# Surrogate-model predictions for known or invented materials

AgGa4Se4Ti2 (space group P63/mcm)
functional: ML-r2SCAN
reflectivity (650 nm): 47.9 %

Zr5Ga6Sb4 (space group I41/amd)
functional: ML-r2SCAN
reflectivity (650 nm): 54.2 %

Th4PdAg (space group I4/mcm)
functional: ML-r2SCAN
reflectivity (650 nm): 73.4 %

PdSb2Sr (space group R-3m)
functional: ML-r2SCAN
reflectivity (650 nm): 54.6 %

Pd2Pt3Zn4 (space group C2/m)
functional: ML-r2SCAN
reflectivity (650 nm): 63.2 %

YAu2ZnSb2 (space group P-3m1)
functional: ML-r2SCAN
reflectivity (650 nm): 57.7 %

Pd3PtSb4Sr2 (space group P-4m2)
functional: ML-r2SCAN
reflectivity (650 nm): 59.9 %

AuRh6Ta (space group P4/mmm)
functional: ML-r2SCAN
reflectivity (650 nm): 69.1 %

Au10CuPb2Pd3Y4 (space group Imm2)
functional: ML-r2SCAN
reflectivity (650 nm): 59.8 %

Ce3Ni8YbZn8 (space group P-62m)
functional: ML-r2SCAN
reflectivity (650 nm): 60.6 %

Pd3Ag2Sr4 (space group C2/m)
functional: ML-r2SCAN
reflectivity (650 nm): 54.3 %

Cu4Lu3N4ScTi4 (space group C2/m)
functional: ML-r2SCAN
reflectivity (650 nm): 50.0 %